Estimated by a model fitted to DFT

{"compound": "α-aluminum oxide", "system": "(Li_Al–Al_O) defect complex", "method": "estimated HSE06", "remark": "shallow levels aren't counted", "transition level below conduction band (+1/-1) [eV]": 3.38}
{"compound": "monoclinic zirconium dioxide", "system": "defect pair of the vanadium interstitial and a Hf-for-Zr substitution", "method": "estimated HSE06", "remark": "shallow levels aren't counted", "transition level below conduction band (-1/-2) [eV]": 0.06}